Estimates for ideal, clean interfaces

## Hf5Ge3(10-11) with a FeCo(110) overlayer
ML-predicted r2SCAN+rVV10 results
work of interfacial separation: 3.86 J m-2

## pentatitanium trisilicide (0001) with an AuSn(0001) overlayer
ML-predicted r2SCAN+rVV10 results
work of interfacial separation: 3.41 J m-2

## Pnma FeB(001) on P63/mmc Ho(10-10)
ML-predicted r2SCAN+rVV10 results
work of interfacial separation: 3.55 J m-2

## R-3m MoB2(01-12) on R-3m RbLuS2(0001)
ML-predicted r2SCAN+rVV10 results
remark: this method failed a lab check: work of separation
work of interfacial separation: 0.64 J m-2

## copper tantalum telluride (100) with a BaNb4O6(001) overlayer
ML-predicted r2SCAN+rVV10 results
remark: this method failed a lab check: work of separation
work of interfacial separation: 1 J m-2

## Rh(111) on TiSi2(111) (C54 structure)
ML-predicted r2SCAN+rVV10 results
remark: this method has passed no lab check, and failed one on pairs that react
work of separation (WoS): 4.55 J m-2

## bismuth oxyselenide (103) with a sodium(110) overlayer
ML-predicted r2SCAN+rVV10 results
remark: this method failed a lab check: work of separation
work of interfacial separation: 0.99 J m-2

## zinc indium selenide (100) with a NbIr3(100) overlayer
ML-predicted r2SCAN+rVV10 results
remark: this method failed a lab check: work of separation
work of interfacial separation: 2.65 J m-2

## MgAu(110) with a pentavanadium trisilicide (110) overlayer
ML-predicted r2SCAN+rVV10 results
work of interfacial separation: 2.79 J m-2

## zinc oxide (10-10) with a ZrGeTe4(010) overlayer
ML-predicted r2SCAN+rVV10 results
work of interfacial separation: 0.31 J m-2

## holmium(10-11) with a 1T'-MoTe2(001) overlayer
ML-predicted r2SCAN+rVV10 results
work of interfacial separation: 1.91 J m-2

## cubic tantalum nitride (100) with a TiRe(110) overlayer
ML-predicted r2SCAN+rVV10 results
work of interfacial separation: 4.09 J m-2

## Pm-3m YB6(110) on Cmcm NiB(111)
ML-predicted r2SCAN+rVV10 results
work of interfacial separation: 2.61 J m-2

## Ca4Sb2O(001) with a gold(I) bromide (001) overlayer
ML-predicted r2SCAN+rVV10 results
work of interfacial separation: 0.32 J m-2

## NbRuSb(110) with a dititanium carbide (110) overlayer
ML-predicted r2SCAN+rVV10 results
remark: this method failed a lab check: work of separation
work of interfacial separation: 3.25 J m-2

## tin(110) with a thorium monophosphide (100) overlayer
ML-predicted r2SCAN+rVV10 results
work of interfacial separation: 1.24 J m-2